Predictions of a model fitted to DFT.

When Hf and La on each other's sites in Ca4LaLuHf4N8 (Pmm2) (charge: 0) is calculated with ML-r²SCAN, the energy to exchange two nearby atoms is 0.96 eV.
When Cd and Si on each other's sites in CdSiNP (Cc) (charge: 0) is calculated with ML-r²SCAN, the energy to exchange two nearby atoms is 3.28 eV.
When Ba and Dy on each other's sites in Ba3Dy2O6 (I4/mmm) (charge: 0) is calculated with ML-r²SCAN, the energy to exchange two nearby atoms is 1.96 eV.
When Hf and Fe on each other's sites in HfFeSi (P-62m) (charge: 0) is calculated with ML-r²SCAN, the energy to exchange two nearby atoms is 2.17 eV.
When Zr and S on each other's sites in Zr16Al6S5 (P63/mmc) (charge: 0) is calculated with ML-r²SCAN, the energy to exchange two nearby atoms is 3.29 eV.
We ran ML-r²SCAN on In and Li on each other's sites in LiIn2N2 (P63/mmc) (charge: 0) and found that its energy to exchange two nearby atoms is 1.28 eV.
We ran ML-r²SCAN on Si and Hf on each other's sites in HfZnSi (Pnma) (charge: 0) and found that its energy to exchange two nearby atoms is 4.12 eV.
When Rh and Al on each other's sites in Mg2RhAl3 (R-3m) (charge: 0) is calculated with ML-r²SCAN, the energy to exchange two nearby atoms is 1.38 eV.
We ran ML-r²SCAN on Bi and Pd on each other's sites in Pd2Bi (I4/mmm) (charge: 0) and found that its energy to exchange two nearby atoms is 2.00 eV.
We ran ML-r²SCAN on F and O on each other's sites in ScZn5O5F3 (C2/m) (charge: 0) and found that its energy to exchange two nearby atoms is 0.44 eV.
We ran ML-r²SCAN on Cd and Sn on each other's sites in CdSnP2 (I-42d) (charge: 0) and found that its energy to exchange two nearby atoms is 0.95 eV.
When Zr and Lu on each other's sites in Lu6Zr21C26 (Fm-3m) (charge: 0) is calculated with ML-r²SCAN, the energy to exchange two nearby atoms is -0.03 eV.